Approximate values from a learned model.

Crystal  Functional  Unrelaxed separation energy per unit area [J/m²]
PbI$_2$ monolayer/Ru(10-10) interface  ML-r²SCAN+rVV10  1.03